Properties predicted by machine learning for materials that may not exist:

- PF3 (Pa-3): ML-HSE06+D3 estimated band gap Eg 7.48 eV
- CaMn2Al4In2I24 (C2/m): ML-GW (G0W0@r2SCAN) estimated band gap Eg 3.10 eV
- CuSi2NbO7 (C2): ML-HSE estimated band gap Eg 2.18 eV
- Na2ErHg2BiCl12 (P-1): ML-HSE (remark: 4f levels left out) estimated band gap Eg 4.11 eV